monoclinic Ni1 Si3 Sm1 [C2/m], (010) surface by ML-DFT (r2SCAN) → work function Φ 4.09 eV
hexagonal Cl12 Cs4 Ir1 Li2 Ru1 [P6_3/m] by ML-r2SCAN+rVV10 → mh* 10.5 m_e